Machine-learning estimates.

Task: estimate the ML-r2SCAN+rVV10 result for glassy In29Ge10Te61 (remark: a learned potential made the glass).
Answer: per-atom formation energy -0.20 eV atom⁻¹

Q: What does ML-r2SCAN+rVV10 give for glassy Mg57Sn13Se30 (remark: a learned potential made the glass)?
A: The per-atom formation energy is -0.71 eV atom⁻¹.

Q: What does ML-r2SCAN+rVV10 give for glassy 41.8Ta2O5·58.2SiO2 (remark: a learned potential made the glass)?
A: The per-atom formation energy is -2.99 eV atom⁻¹.

Q: What does ML-r2SCAN+rVV10 give for glassy 55Al2O3·32.6MgO·12.4HfO2 (remark: a learned potential made the glass)?
A: The per-atom formation energy is -3.23 eV atom⁻¹.

Q: What does ML-r2SCAN+rVV10 give for glassy Si0.56La0.24Ca0.2O0.721N0.639 (remark: a learned potential made the glass)?
A: The per-atom formation energy is -2.37 eV atom⁻¹.

Task: estimate the ML-r2SCAN+rVV10 result for glassy Ti27Sr26Sb32S15 (remark: a learned potential made the glass).
Answer: per-atom formation energy -0.88 eV atom⁻¹

Q: What does ML-r2SCAN+rVV10 give for glassy Mg22N35O12H31 (density 2.362 g/cm³) (remark: a learned potential made the glass)?
A: The per-atom formation energy is -0.97 eV atom⁻¹.

Q: What does ML-r2SCAN+rVV10 give for glassy Ti0.71Zr0.29O1.357N0.429 (remark: a learned potential made the glass)?
A: The per-atom formation energy is -2.94 eV atom⁻¹.